Output of a DFT surrogate for possibly hypothetical materials (not calculations):

| formula | symmetry | system | functional | remark | result |
|---|---|---|---|---|---|
| MnV<sub>2</sub>Se<sub>4</sub> | C2/m | (31-1)-oriented surface | ML-r²SCAN | - | workfunction 4.96 eV |
| film of tetragonal Ba<sub>2</sub>HfS<sub>4</sub>(001) on tetragonal SnO<sub>2</sub>(100), lattice match 2 | - | - | ML-r²SCAN+rVV10 with HSE06 band edges | - | valence band offset ΔE<sub>v</sub> (positive if lower in SnO<sub>2</sub>) 1.93 eV |
| Li3PrGe21S15 | P21 | temperature: 300 | ML-r²SCAN | - | isotopically pure average lattice thermal conductivity at 300 K (r2SCAN, BTE) 2.10 W/m-K |
| Ac<sub>3</sub>AlSe<sub>6</sub> | Cmc2<sub>1</sub> | (010)-oriented surface | ML-r²SCAN+rVV10 | - | ionization potential 5.17 eV |
| Sc<sub>3</sub>YB<sub>8</sub> | P6/mmm | - | ML-r²SCAN, quasi-harmonic to first order | - | average linear CTE at 300 K (r2SCAN) 6.5 ×10⁻⁶ K⁻¹ |
| Zr<sub>3</sub>W<sub>2</sub>N<sub>6</sub> | R-3m | (0001)-oriented surface | ML-r²SCAN | - | surface energy γ 0.20 J/m^2 |
| BaCo2Ga2 | I4/mmm | - | ML-r²SCAN+rVV10 | - | modulus of elasticity in shear 31.8 GPa |
| amorphous Al68Hf17Si8La7 oxynitride with 17% N | - | - | ML-r²SCAN+rVV10 | a learned potential made the glass | mass density 4.73 g/cc |
| amorphous La<sub>16.3</sub>Al<sub>11.4</sub>Si<sub>10.2</sub>O<sub>62</sub> | - | - | ML-r²SCAN with HSE06's shift | a learned potential made the glass; this method failed a lab check | estimated Tauc bandgap E<sub>g</sub> 6.11 eV |
| CuTcO<sub>4</sub> | I4<sub>1</sub>/a | - | ML-r²SCAN+U and HSE06 | - | electronic contribution to the dielectric constant 7.25 |
| amorphous B oxynitride with 18% N | - | - | ML-r²SCAN with HSE06's shift | a learned potential made the glass; this method failed a lab check | estimated Tauc bandgap E<sub>g</sub> 5.92 eV |
| PbRe on amorphous SiO2 | - | - | ML-r²SCAN | a learned potential made the glass; this method failed a lab check | eWF 3.92 eV |
| amorphous gallium-arsenic-tellurium-sulfur (6 at.% Ga, 7 at.% As, 48 at.% Te and 39 at.% S) | - | - | ML-r²SCAN+D3 | a learned potential made the glass | estimated band gap excluding tail states 1.07 eV |
| amorphous arsenic-tellurium (53 at.% As and 47 at.% Te) | - | - | an ML model of a learned potential | - | mass density 5.31 g/cc |
| amorphous Hf<sub>12.5</sub>Zr<sub>8.9</sub>Al<sub>7.1</sub>La<sub>7.1</sub>O<sub>64.3</sub> | - | - | ML-r²SCAN+rVV10 | a learned potential made the glass | mass density 6.71 g/cc |
| GeP<sub>2</sub>Te<sub>4</sub> | C2/m | (001)-oriented surface | ML-r²SCAN+rVV10 | - | ionization potential 4.73 eV |
| CoPa<sub>2</sub>SnO<sub>8</sub> | Cmmm | - | ML-r²SCAN+U+rVV10 | without LO-TO splitting | top zone-centre optical mode 747 cm-1 |
| amorphous gallium-germanium (76 at.% Ga and 24 at.% Ge) | - | - | ML-r²SCAN with HSE06's shift | a learned potential made the glass; this method failed a lab check | estimated Tauc bandgap E<sub>g</sub> 0.82 eV |
| calcium erbium sulfide (CaEr<sub>2</sub>S<sub>4</sub>) | Pnma | - | ML-r²SCAN | - | bulk modulus K 68 GPa |
| Li<sub>6</sub>MgO<sub>4</sub> | Cmcm | - | ML-r²SCAN | - | effective mass (holes) 3.3 m₀ |
| film of tetragonal Ba<sub>2</sub>ZnN<sub>2</sub>(001) on mullite-type Bi<sub>2</sub>Al<sub>4</sub>O<sub>9</sub>(001), lattice match 3 | - | - | ML-r²SCAN+rVV10 with HSE06 band edges | - | valence band offset ΔE<sub>v</sub> (positive if lower in Bi<sub>2</sub>Al<sub>4</sub>O<sub>9</sub>) 2.44 eV |
| AlGeO<sub>3</sub> | P-31m | substitutional arsenic on the oxygen site | ML-r²SCAN with HSE06 band edges | further charges may be stable | E(0/-1) - E<sub>VBM</sub> 3.16 eV |
| Al<sub>7</sub>Cu<sub>2</sub>MoPd<sub>4</sub> | I4/mmm | - | ML-r²SCAN | - | ΔH<sub>f</sub> -0.59 eV/atom |
| Y<sub>4</sub>Sb<sub>2</sub>AsTe | P2/m | - | ML-r²SCAN+rVV10 | - | ΔH<sub>f</sub> -1.59 eV/atom |
| In<sub>0.125</sub>Al<sub>0.3125</sub>Ga<sub>0.5625</sub>As–InP heterointerface, coherently strained to (110)-oriented GaAs | - | - | ML-HSE06+SOC | this method failed a lab check | conduction band offset ΔE<sub>c</sub> (positive if lower in In<sub>0.125</sub>Al<sub>0.3125</sub>Ga<sub>0.5625</sub>As) -0.31 eV |
| monolayer GaTe in contact with NiSi<sub>2</sub>(110) | - | - | ML-r²SCAN+rVV10 with HSE06 band edges | this method failed a lab check | Schottky barrier height for electrons 0.86 eV |
| AgMgVO<sub>4</sub> | Cmcm | oxygen vacancy, Δμ at the growth limit of lowest defect ΔH<sub>f</sub> | ML-r²SCAN with HSE06 band edges | further charges may be stable | formation energy with the Fermi level at midgap 3.24 eV |
| fcc Cu(110)/cubic CaO(100) interface | - | - | ML-r²SCAN+rVV10 with HSE06 band edges | this method failed a lab check | Schottky barrier height for electrons 2.15 eV |
| amorphous antimony-tellurium-selenium (18 at.% Sb, 76 at.% Te and 6 at.% Se) | - | - | ML-HSE06 | a learned potential made the glass | estimated band gap excluding tail states 1.10 eV |
| amorphous silicon-arsenic-antimony-selenium (17 at.% Si, 21 at.% As, 39 at.% Sb and 23 at.% Se) | - | - | ML-r²SCAN+rVV10 | a learned potential made the glass | E 28.5 GPa |
| Co<sub>2</sub>CuSb | Fm-3m | (210)-oriented surface | ML-r²SCAN | - | workfunction 4.47 eV |
| Sc<sub>3</sub>Cu<sub>4</sub>Ag<sub>2</sub>PS<sub>10</sub> | Pmn2<sub>1</sub> | - | ML-r²SCAN+rVV10 | - | effective mass (holes) 1.45 m₀ |